Task: estimate the ML-r2SCAN+rVV10 with HSE06 band edges result for the orthorhombic SrGd2O4(100)/rhombohedral SrUO4(01-12) heterojunction (remark: 4f levels left out).
Answer: valence-band edge of the film above that of the substrate 0.85 eV

Task: estimate the ML-r2SCAN+rVV10 with HSE06 band edges result for the orthorhombic Bi2GeO5(110)/cubic K3OI(100) heterojunction.
Answer: valence-band edge of the film above that of the substrate -1.42 eV

Q: What does ML-r2SCAN+rVV10 with HSE06 band edges give for the cubic CaF2(111)/tetragonal Sr4As2O(001) heterojunction?
A: The valence-band edge of the film above that of the substrate is -6.15 eV.

Task: estimate the ML-r2SCAN+rVV10 with HSE06 band edges result for the cubic LuN(100)/hexagonal WSe2(0001) heterojunction, fit 2.
Answer: valence-band edge of the film above that of the substrate 0.80 eV

Task: estimate the ML-r2SCAN+rVV10 with HSE06 band edges result for the cubic Na2Se(110)/orthorhombic Ca2Si(001) heterojunction.
Answer: valence-band edge of the film above that of the substrate -2.87 eV

Task: estimate the ML-r2SCAN+rVV10 with HSE06 band edges result for the trigonal SiO2(10-10)/orthorhombic Pb2OClF(010) heterojunction.
Answer: valence-band edge of the film above that of the substrate -2.57 eV

Task: estimate the ML-r2SCAN+rVV10 with HSE06 band edges result for Cmcm InBr(110) on Fd-3m Ge(110).
Answer: valence-band edge of the film above that of the substrate -0.73 eV

Q: What does ML-r2SCAN+rVV10 with HSE06 band edges give for Fm-3m NaBr(100) on Fm-3m ZnO(100)?
A: The valence-band edge of the film above that of the substrate is -0.86 eV.